Surrogate-model predictions

Within ML-estimated r2SCAN+rVV10, a Ni2Ge (100)/IrGe (001) stack is found to have a work per unit area to separate the interface into two free surfaces of 2.64 J/m2.
a cubic HfO2 (111)/Rb2Te (111) stack was studied in ML-estimated r2SCAN+rVV10, where its work per unit area to separate the interface into two free surfaces equals 0.28 J/m2.
Within ML-estimated r2SCAN+rVV10, Fm-3m Cu(110) on Cmcm VB(010) is found to have a work per unit area to separate the interface into two free surfaces of 3.92 J/m2.
a NiSb2 (010)/HfO2 (010) [Pbca] stack was studied in ML-estimated r2SCAN+rVV10 (remark: this method failed a lab check: work of separation), where its work per unit area to separate the interface into two free surfaces equals 0.83 J/m2.
Within ML-estimated r2SCAN+rVV10, a hexagonal BN (0001)/SnS2 (0001) stack is found to have a work per unit area to separate the interface into two free surfaces of 0.31 J/m2.
a LaMg2 (110)/LaMg (100) stack was studied in ML-estimated r2SCAN+rVV10, where its work per unit area to separate the interface into two free surfaces equals 1.55 J/m2.
a LiF (100)/NaF (100) stack was studied in ML-estimated r2SCAN+rVV10, where its work per unit area to separate the interface into two free surfaces equals 0.27 J/m2.
a NiTe2 (0001)/CuInS2 (110) stack was studied in ML-estimated r2SCAN+rVV10 (remark: this method failed a lab check: work of separation), where its work per unit area to separate the interface into two free surfaces equals 0.43 J/m2.
R-3c Ni3C(01-12) on I4/mmm TiGa3(101) was studied in ML-estimated r2SCAN+rVV10, where its work per unit area to separate the interface into two free surfaces equals 4.11 J/m2.
Within ML-estimated r2SCAN+rVV10, a ZrB2 (10-11)/Ba2HfS4 (001) stack (remark: this method failed a lab check: work of separation) is found to have a work per unit area to separate the interface into two free surfaces of 1.24 J/m2.
a Mo3Al2C (110)/Nb3Si2 (110) stack was studied in ML-estimated r2SCAN+rVV10, where its work per unit area to separate the interface into two free surfaces equals 5.09 J/m2.
Within ML-estimated r2SCAN+rVV10, P63/mmc Cd(10-10) on Cmcm Y3Ge4(001) is found to have a work per unit area to separate the interface into two free surfaces of 1.62 J/m2.
a Ba3SnO (110)/ZrMo2 (100) stack was studied in ML-estimated r2SCAN+rVV10, where its work per unit area to separate the interface into two free surfaces equals 1.68 J/m2.
P4/mmm TiAl(110) on Pm-3m SmRh(111) was studied in ML-estimated r2SCAN+rVV10, where its work per unit area to separate the interface into two free surfaces equals 3.49 J/m2.
Within ML-estimated r2SCAN+rVV10, a BaNbO3 (111)/TbPO4 (110) stack (remark: this method failed a lab check: work of separation) is found to have a work per unit area to separate the interface into two free surfaces of 1.8 J/m2.
Within ML-estimated r2SCAN+rVV10, Cmcm TlI(010) on Immm RbO(011) is found to have a work per unit area to separate the interface into two free surfaces of 0.31 J/m2.
P63/mcm Y5Si3(10-10) on C2/m CuAl(11-2) was studied in ML-estimated r2SCAN+rVV10, where its work per unit area to separate the interface into two free surfaces equals 2.95 J/m2.
Within ML-estimated r2SCAN+rVV10, a CaGeN2 (001)/SrTe (100) stack is found to have a work per unit area to separate the interface into two free surfaces of 0.76 J/m2.
CoAl(110) on YF3(111) (β-YF3 structure) was studied in ML-estimated r2SCAN+rVV10 (remark: this method failed a lab check: a work of adhesion's change between two substrates), where its reversible work per unit area to separate the interface into two free surfaces equals 0.68 J/m2.
a HoRh (110)/NbP (001) stack was studied in ML-estimated r2SCAN+rVV10, where its work per unit area to separate the interface into two free surfaces equals 3.51 J/m2.
Within ML-estimated r2SCAN+rVV10, a ZrS3 (001)/ZnGeN2 (010) stack is found to have a work per unit area to separate the interface into two free surfaces of 0.35 J/m2.
Within ML-estimated r2SCAN+rVV10, Al3Sc(111) on LiTaO3(10−10) (lithium niobate structure) (remark: this method failed a lab check: a work of adhesion's change between two substrates) is found to have a reversible work per unit area to separate the interface into two free surfaces of 1.28 J/m2.
a TiTe2 (0001)/HfN (100) stack was studied in ML-estimated r2SCAN+rVV10, where its work per unit area to separate the interface into two free surfaces equals 1.5 J/m2.
Within ML-estimated r2SCAN+rVV10, a ZnTe (110)/Cs2GeF6 (111) stack is found to have a work per unit area to separate the interface into two free surfaces of 0.15 J/m2.